crystal, space group, system, method, result
Bi3C8Cs(12-2) slab, "P21/m, #11", -, an ML model of the study of adsorption in HSE06 (starting from r2SCAN's structures), adsorption energy of COOH by HSE06 -0.49 eV
Y2Hf2N3, R-3m, (10-17) surface, ML-RPBE, adsorption energy of H by RPBE -1.19 eV